Machine-learning estimates, not calculations

{"compound": "c-Si", "system": "complex of a Co interstitial defect and a vanadium interstitial defect", "method": "ML-estimated HSE06", "remark": "shallow levels aren't counted", "(0/+) thermodynamic transition level above the valence band edge [eV]": 0.75}
{"compound": "3C-SiC", "space_group": "F-43m", "system": "vanadium interstitial complexed with S on the C site", "method": "estimated HSE", "remark": "shallow levels aren't counted", "(3+/2+) triple donor level above the valence band [eV]": 0.89}